Ac9Al3N2 (P-3m1) / ML-r2SCAN (remark: probably metallic, and in good metals electrons carry most of the heat) / minimum lattice thermal conductivity: 0.377 W m⁻¹ K⁻¹
Au3Ag2Ir3 (Immm) / ML-r2SCAN (remark: probably metallic, and in good metals electrons carry most of the heat) / minimum lattice thermal conductivity: 0.625 W m⁻¹ K⁻¹
Ca3Mg2Au2Sb4 (P-3m1) / ML-r2SCAN+rVV10 / minimum lattice thermal conductivity: 0.518 W m⁻¹ K⁻¹
RhCu2Al9 (I41/amd) / ML-r2SCAN (remark: probably metallic, and in good metals electrons carry most of the heat) / minimum lattice thermal conductivity: 1.20 W m⁻¹ K⁻¹
Al2Zn2Hg (Immm) / ML-r2SCAN (remark: probably metallic, and in good metals electrons carry most of the heat) / minimum lattice thermal conductivity: 0.578 W m⁻¹ K⁻¹
Y3SeS2 (Immm) / ML-r2SCAN (remark: probably metallic, and in good metals electrons carry most of the heat) / minimum lattice thermal conductivity: 0.799 W m⁻¹ K⁻¹
Pd7Sc3Ge4 (C2/m) / ML-r2SCAN (remark: probably metallic, and in good metals electrons carry most of the heat) / minimum lattice thermal conductivity: 0.826 W m⁻¹ K⁻¹
LuZnBO4 (P21/c) / ML-r2SCAN+U / minimum lattice thermal conductivity: 1.41 W m⁻¹ K⁻¹
AlPdBa2 (R3m) / ML-r2SCAN+rVV10 (remark: probably metallic, and in good metals electrons carry most of the heat) / minimum lattice thermal conductivity: 0.207 W m⁻¹ K⁻¹
LaMn3 (Pm-3n) / ML-r2SCAN (remark: probably metallic, and in good metals electrons carry most of the heat) / minimum lattice thermal conductivity: 0.646 W m⁻¹ K⁻¹
Sn4NiCuFe4Mg2 (R-3) / ML-r2SCAN (remark: probably metallic, and in good metals electrons carry most of the heat) / minimum lattice thermal conductivity: 0.790 W m⁻¹ K⁻¹
RhCu7In3La8 (P42/mcm) / ML-r2SCAN (remark: probably metallic, and in good metals electrons carry most of the heat) / minimum lattice thermal conductivity: 0.445 W m⁻¹ K⁻¹